Surrogate-model predictions

When AgMg (110) on an InTaO4 (010) (wolframite type) substrate is calculated with surrogate r2SCAN+rVV10 (remark: this method failed a lab check: a work of adhesion's change between two substrates), the separation work is 1.8 J m-2.
When rhombohedral BaSiF6 (11-20) grown on trigonal CaMg2Bi2 (0001) is calculated with surrogate r2SCAN+rVV10, the ideal work of separation (W_sep) is 0.5 J m-2.
We ran surrogate r2SCAN+rVV10 on P63/mmc Ta2AlC(0001) on Fdd2 Ag2O3(110) (remark: this method failed a lab check: work of separation) and found that its ideal work of separation (W_sep) is 9.6 J m-2.
When Ce (001) on a SnO2 (110) (rutile type) substrate is calculated with surrogate r2SCAN+rVV10 (remark: this method failed a lab check: a work of adhesion's change between two substrates), the separation work is 3.3 J m-2.
We ran surrogate r2SCAN+rVV10 on orthorhombic YGe (010) grown on trigonal Ni2In3 (10-10) and found that its ideal work of separation (W_sep) is 2.7 J m-2.
We ran surrogate r2SCAN+rVV10 on W (110) on a NbSi2 (11−21) (C40 type) substrate (remark: this method has passed no lab check, and failed one on pairs that react) and found that its separation work is 4.6 J m-2.
When hexagonal Ti2InN (0001) grown on δ-NbN (100) is calculated with surrogate r2SCAN+rVV10, the ideal work of separation (W_sep) is 3.8 J m-2.
When hexagonal WN (10-10) grown on rhombohedral KYS2 (0001) is calculated with surrogate r2SCAN+rVV10 (remark: this method failed a lab check: work of separation), the ideal work of separation (W_sep) is 0.4 J m-2.
We ran surrogate r2SCAN+rVV10 on cubic YB6 (111) grown on tetragonal TaO2 (101) and found that its ideal work of separation (W_sep) is 2.3 J m-2.
We ran surrogate r2SCAN+rVV10 on orthorhombic Ag2BaSnS4 (100) grown on trigonal BaMg2Bi2 (0001) and found that its ideal work of separation (W_sep) is 0.6 J m-2.
When hexagonal Pd2Si (11-21) grown on cubic ScS (100) is calculated with surrogate r2SCAN+rVV10, the ideal work of separation (W_sep) is 1.6 J m-2.
We ran surrogate r2SCAN+rVV10 on Fm-3m CoSi2(110) on P4/mbm Hf3Si2(100) and found that its ideal work of separation (W_sep) is 3.7 J m-2.